Properties predicted by machine learning for real and hypothetical materials (not first-principles results)

Task: estimate the ML-r²SCAN result for the monoclinic Cu3POSe3 (11-1) surface [Cm] (from the bulk band edges).
Answer: ionization potential 5.0 eV

Task: estimate the ML-r2SCAN+U result for the orthorhombic CuLi5O3 (011) surface [Cccm] (from the bulk band edges).
Answer: ionization potential 3.1 eV